## triclinic VGeS<sub>4</sub> [P-1, #2]
ML-r2SCAN+rVV10 results
bulk modulus B<sub>0</sub>: 27 GPa

## monoclinic Tl<sub>2</sub>ZnSnSe<sub>3</sub>S [Cm, #8], Cl<sub>S</sub> center
ML-r2SCAN with HSE06 band edges results
remark: further charges may be stable
ε(+1/0) − E<sub>v</sub>: 1.0 eV

## trigonal Sr<sub>2</sub>CoCdSnBi [P3m1, #156]
ML-r2SCAN results
bulk modulus B<sub>0</sub>: 42 GPa

## PtBi<sub>2</sub>/Si(100)
ML-r2SCAN results
interfacial energy γ: 0.5 J/m²

## glassy SiAlBO<sub>x</sub>N<sub>y</sub> (Si:Al:B = 71:22:7, O:N = 50:50)
ML-r2SCAN+rVV10 results
remark: a learned potential made the glass
Young's modulus: 163 GPa

## NiGe on N-terminated diamond(001)
ML-r2SCAN results
interfacial energy γ: 3.6 J/m²

## cubic LaAg<sub>4</sub>In [F-43m, #216]
ML-r2SCAN results
bulk modulus B<sub>0</sub>: 84 GPa

## orthorhombic Cs<sub>2</sub>BaHgSiTe<sub>5</sub> [Pnma, #62], neutral Vac<sub>Te</sub> center, tellurium-rich environment
ML-r2SCAN results
ΔE<sub>f</sub>: 1.2 eV

## cubic Na<sub>6</sub>HgF<sub>8</sub> [Fm-3m, #225], (110)-oriented surface
ML-r2SCAN results
valence band maximum below the vacuum level: 6.2 eV

## cubic TiTaCuZn [F-43m, #216]
ML-r2SCAN results
plasma frequency ω<sub>p</sub>: 3.1 eV

## TaNi<sub>2</sub>/Ge(110)
ML-r2SCAN results
interfacial energy γ: 0.8 J/m²

## amorphous Mo63B17Al20
ML-r2SCAN results
remark: a learned potential made the glass
formation energy per atom: 0.0 eV per atom

## monoclinic Hf<sub>2</sub>Ta<sub>2</sub>O<sub>3</sub> [C2/m, #12], (100)-oriented surface
ML-r2SCAN results
electron work function: 4.0 eV

## monolayer MoTe2 on PdTe2
ML-r2SCAN+rVV10 with HSE06 band edges results
remark: this method failed a lab check
Schottky barrier to the conduction band: 0.8 eV

## hexagonal Er<sub>3</sub>CuBaS<sub>7</sub> [P6<sub>3</sub>, #173], Vac<sub>S</sub> center, Δμ at the growth limit of lowest defect ΔH<sub>f</sub>
ML-r2SCAN with HSE06 band edges results
remark: further charges may be stable
formation energy (E<sub>F</sub> = E<sub>g</sub>/2): 1.0 eV

## glassy Ge<sub>0.33</sub>Sb<sub>0.05</sub>S<sub>0.62</sub>
an ML model of a learned potential results
mass density (ρ): 3.0 g cm⁻³

## β-Al<sub>0.25</sub>In<sub>0.25</sub>Ga<sub>1.5</sub>O<sub>3</sub>/β-(Al<sub>x</sub>Ga<sub>1−x</sub>)<sub>2</sub>O<sub>3</sub> (x = 0.625) heterojunction, pseudomorphic on β-Ga<sub>2</sub>O<sub>3</sub>(001)
an ML model of a dielectric-dependent hybrid with spin–orbit coupling results
remark: this method failed a lab check
conduction band offset (β-Al<sub>1.25</sub>Ga<sub>0.75</sub>O<sub>3</sub> relative to β-Al<sub>0.25</sub>In<sub>0.25</sub>Ga<sub>1.5</sub>O<sub>3</sub>): 1.1 eV

## Rh [P-4m2], Rh migration by the vacancy mechanism, path: the easiest
ML-r2SCAN on a learned potential's paths results
E<sub>mig</sub>: 1.7 eV

## monoclinic RbBe<sub>2</sub>Br<sub>5</sub> [C2, #5]
ML-r2SCAN+rVV10 results
bulk modulus B<sub>0</sub>: 14 GPa

## Cu (copper), Ta at infinite dilution
ML-r2SCAN results
E<sub>sol</sub> relative to the pure solute element: 1.4 eV

## TaY on SiO<sub>2</sub>
ML-r2SCAN results
remark: a learned potential made the glass; this method failed a lab check
effective work function (EWF): 3.2 eV

## film of YGe<sub>3</sub>(010) on GeSb<sub>2</sub>Te<sub>4</sub>(0001), fit 2
ML-r2SCAN+rVV10 with HSE06 band edges results
remark: this method failed a lab check
Schottky barrier to the conduction band: -0.2 eV

## glassy Zr<sub>0.83</sub>Sr<sub>0.17</sub>O<sub>1.83</sub>
ML-r2SCAN results
remark: a learned potential made the glass
zero-frequency dielectric constant: 21

## Zr3Ti2TaN6 [C2/m]
ML-r2SCAN results
heat of formation: -1.8 eV per atom

## glassy SiAlO<sub>x</sub>N<sub>y</sub> (Si:Al = 85:15, O:N = 60:40)
ML-r2SCAN results
remark: a learned potential made the glass
predicted gap with tail states: 3.7 eV

## monolayer MoS2 on 1T-TaS2
ML-r2SCAN+rVV10 with HSE06 band edges results
remark: this method failed a lab check
Schottky barrier to the conduction band: 1.1 eV

## amorphous Ga0.5Si0.5O1.27N0.32 on GaN
ML-r2SCAN with hybrid band edges results
remark: a learned potential made the glass; this method failed a lab check
ΔE<sub>c</sub> (Ga<sub>0.5</sub>Si<sub>0.5</sub>O<sub>1.27</sub>N<sub>0.32</sub> minus GaN): 1.8 eV

## amorphous Hf77Ni23 oxide
ML-r2SCAN with HSE06's shift results
remark: a learned potential made the glass; this method failed a lab check
predicted Tauc-plot optical bandgap: 4.8 eV

## Sb4Se3Te3 [Pmc21], (010) surface
ML-r2SCAN+rVV10 results
specific surface energy: 0.3 J/m²

## LaAg2In2 [I4/mmm]
ML-r2SCAN results
bulk modulus B<sub>0</sub>: 70 GPa

## amorphous Si38Al31La31 oxynitride with 10% N
an ML model of a learned potential results
mass density (ρ): 4.0 g cm⁻³

## TaSb<sub>2</sub>(20-1)/PdGa(111) stack
ML-r2SCAN+rVV10 results
remark: this method failed a lab check
separation work: 2.0 J/m²